Machine-learned estimates follow: all values approximate what the named method would give, and none is a calculation or measurement. Some random noise has been added.

Entry for the Se-on-Si substitution at an interface site in the GdSi/SiGe (110) stack (remark: an idealized interface): estimated r2SCAN meta-GGA dopant segregation energy (positive if the dopant prefers the semiconductor interior to every interface site) = -5.1 eV.
The table lists the estimated HSE06 hybrid DFT Eb for neutral pair from neutral constituents (> 0 is attractive) for a missing indium atom complexed with antimony incorporated on the gallium sublattice in CuAu-type In0.5Ga0.5As (ordered alloy structure) as about 1.5 eV.
The predicted segregation energy (best interface site versus semiconductor bulk, negative values favour pile-up) for a single Ni interstitial in the interfacial region of Ta/Ge (111) (remark: an idealized interface), using estimated r2SCAN meta-GGA, is -1.4 eV.
Here the binding energy (energy released on pairing) for neutral defects for the Si(Te)-Se(Te) complex in ZnTe is given by estimated HSE06 hybrid DFT as -0.3 eV.
For reference, the estimated r2SCAN meta-GGA dopant segregation energy (best interface site relative to the semiconductor interior, negative if the interface is preferred) for interstitial Cr at the boundary between Ge (100) and a film of YGa6 (relaxed from COD 1523759) (remark: an idealized interface) is -1.8 eV.
For the Au (001)/Pd2Si (11-21) (Fe2P type) interface with C at a coverage of 0.53 ML (remark: not checked against measurements), we find the estimated r2SCAN meta-GGA work of adhesion (energy per area to part the interface into relaxed surfaces, leaving the impurity where the energy is lower) to be 0.8 J m⁻².
Within the estimated HSE06 hybrid DFT approximation, the pairing energy for neutral defects (> 0 is attractive) for interstitial Co next to interstitial W in anatase TiO2 (I41/amd) takes the value 0.7 eV.
The predicted dopant segregation energy for one B atom in an interstitial position at the interface between Y5Ge3 (Mn5Si3 type) and Si (100) (remark: an idealized interface), using estimated r2SCAN meta-GGA, is -3.56 eV.
If estimated r2SCAN meta-GGA is used for the Bi_Si substitutional defect at the buried interface of BaGe-covered Si (111) (remark: an idealized interface), the resulting solute segregation energy (energy with the dopant at its preferred interface site less that with it in the semiconductor) is about -1.34 eV.
Checked the estimated r2SCAN meta-GGA interface segregation energy for a substitutional B atom at the interface that Ge (110) forms with Sb (remark: an idealized interface) and got -0.13 eV.
Based on estimated HSE06 hybrid DFT, the E<sub>b</sub> (neutral pair from neutral constituents, > 0 is attractive) for vanadium in an interstitial position paired with a Hf-for-Si substitution in sinoite (disilicon dinitride oxide) is estimated at 0.6 eV.
For the interface between Ag (111) and Si2N2O (010) (sinoite type) containing 8.1e14 atoms/cm² of F (remark: not checked against measurements), the estimated r2SCAN meta-GGA work of adhesion (energy per area to part the interface into relaxed surfaces, leaving the impurity where the energy is lower) is 1.5 J m⁻².
